Values estimated by a neural network for possibly hypothetical materials (not simulated directly)

BiCuF<sub>6</sub>K [C2/c] by ML-r2SCAN shifted to the HSE06 gap -> absorption threshold for vertical transitions at α = 1 μm⁻¹ 5.0 eV
Mg<sub>2</sub>MnO<sub>6</sub>W [P1] by ML-r2SCAN+U -> Θ<sub>CW</sub> -6 K
Ge<sub>3</sub>Nb<sub>3</sub>Zr [P2<sub>1</sub>/m] by ML-r²SCAN -> r.m.s. Fermi speed 3.8 ×10⁵ m/s
Cr<sub>2</sub>H<sub>2</sub>O<sub>7</sub>Yb [C2/c] by ML-r²SCAN -> r.m.s. Fermi speed 0.54 ×10⁵ m/s